| crystal | method | n-type SBH [eV] |
|---|---|---|
| Li2SiO3(100) with a Ga(010) overlayer | ML-r²SCAN+rVV10 with HSE06 band edges | 4.1 |
| Sn(100) on LiGaO2(100) (β-NaFeO2 structure) | ML-r²SCAN+rVV10 with HSE06 band edges | 1.6 |
| MgCO3(10−14) with a Ni(111) overlayer | ML-r²SCAN+rVV10 with HSE06 band edges | 2.7 |
| LaGaO3(120) with a Mo(110) overlayer | ML-r²SCAN+rVV10 with HSE06 band edges | 1.9 |
| Hf-terminated SrHfO3(101) with a Ca(001) overlayer | ML-r²SCAN+rVV10 with HSE06 band edges | 0.8 |
| ScPO4(100) with an Al(001) overlayer | ML-r²SCAN+rVV10 with HSE06 band edges | 1.6 |
| LaPO4(010) with a CuPd(110) overlayer | ML-r²SCAN+rVV10 with HSE06 band edges | 4.0 |
| Li2SiO3(100) with a Pb(111) overlayer | ML-r²SCAN+rVV10 with HSE06 band edges | 3.5 |
| YPO4(100) with an Os(0001) overlayer | ML-r²SCAN+rVV10 with HSE06 band edges | 3.9 |
| Zr-terminated SrZrO3(101) with an Al(111) overlayer | ML-r²SCAN+rVV10 with HSE06 band edges | 1.3 |
| Si-terminated La2SiO5(010) with a Be(0001) overlayer | ML-r²SCAN+rVV10 with HSE06 band edges | 2.4 |
| Pt(111) on TiO2(101) (anatase structure) | ML-r²SCAN+rVV10 with HSE06 band edges | 0.6 |
| MgWO4(010) with a Sn(100) overlayer | ML-r²SCAN+rVV10 with HSE06 band edges | 0.9 |
| BaO-terminated BaZrO3(001) with an AgMg(110) overlayer | ML-r²SCAN+rVV10 with HSE06 band edges | 1.3 |
| CaZrO3(001) with a Pd(001) overlayer | ML-r²SCAN+rVV10 with HSE06 band edges | 2.5 |
| BaF2(110) with a Cu(001) overlayer | ML-r²SCAN+rVV10 with HSE06 band edges | 3.7 |
| BaO-terminated BaTiO3(001) with a Cr(110) overlayer | ML-r²SCAN+rVV10 with HSE06 band edges | 0.4 |
| YVO4(100) with a Cr(110) overlayer | ML-r²SCAN+rVV10 with HSE06 band edges | 0.4 |
| LaInO3(001) with a TiAl(101) overlayer | ML-r²SCAN+rVV10 with HSE06 band edges | 0.7 |
| LiTaO3(10−10) with an Os(0001) overlayer | ML-r²SCAN+rVV10 with HSE06 band edges | 1.7 |
| Pd(001) on MgGa2O4(001) (spinel structure) | ML-r²SCAN+rVV10 with HSE06 band edges | 2.0 |
| LaGaO3(010) with a Ga(010) overlayer | ML-r²SCAN+rVV10 with HSE06 band edges | 2.3 |
| Y2Si2O7(110) with a Ta(110) overlayer | ML-r²SCAN+rVV10 with HSE06 band edges | 1.8 |
| Ir(001) on HfGeO4(001) (scheelite structure) | ML-r²SCAN+rVV10 with HSE06 band edges | 2.5 |